Fe2Ni7 (space group P-1)
functional: ML-r2SCAN meta-GGA
mean linear thermal expansion at 300 K: 11.3 ppm/K

Zr9Ti3In3C4S (space group Pm-3m)
functional: ML-r2SCAN, quasi-harmonic to first order
mean linear thermal expansion at 300 K by r2SCAN: 6.8 10⁻⁶/K